Ba(TaF6)F [P21/c] by ML-r2SCAN+rVV10 => estimated band gap 6.39 eV